Predictions of a model fitted to DFT (not calculations)

According to ML-r2SCAN and r2SCAN+rVV10, Cs$_2$NiSe$_{16}$ (#133) has a static dielectric constant of 10.7.

At the ML-r2SCAN and r2SCAN+rVV10 level, BaSe$_2$Te (#113) shows a static dielectric constant of 16.9.

According to ML-r2SCAN and r2SCAN+rVV10, Cs$_5$Se$_2$I (#100) has a static dielectric constant of 7.2.

At the ML-r2SCAN+U and HSE06 level, Lu$_2$ZnO$_4$ (#62) shows a static dielectric constant of 12.8.

At the ML-DFT-r2SCAN level, LuCuB5O10 (C2/c) shows a static dielectric constant of 7.7.

At the ML-DFT-r2SCAN level, Ca$_3$Ti$_2$O$_7$ (#63) shows a static dielectric constant of 100.

According to ML-DFT-r2SCAN, Mg2InSbS6 (R3) has a static dielectric constant of 14.8.

At the ML-r2SCAN+rVV10 level, Bi$_3$SbTe$_6$ (#11) shows a static dielectric constant of 58.9.

According to ML-DFT-r2SCAN, Ca5Al4Tl5Ga5B6O35 (P3m1) has a static dielectric constant of 15.2.

At the ML-r2SCAN and r2SCAN+rVV10 level, GdSb3Te6 (R3m) shows a static dielectric constant of 75.

According to ML-DFT-r2SCAN, BiAlTeO$_6$ (#149) has a static dielectric constant of 22.1.

At the ML-DFT-r2SCAN level, Nb$_2$Ni$_2$AlSb (#122) shows a static dielectric constant of 30.7.

At the ML-r2SCAN and HSE06 level, wurtz-kesterite Ag$_2$FeSiS$_4$ shows a static dielectric constant of 8.3.

According to ML-r2SCAN and HSE06, Ba6CeTi3O15 (Cc) has a static dielectric constant of 30.3.

At the ML-DFT-r2SCAN level, ThTiO$_4$ (#88) shows a static dielectric constant of 23.6.

According to ML-DFT-r2SCAN, ordered YLiTe$_{0.5}$S$_{1.5}$ (#8) has a static dielectric constant of 14.5.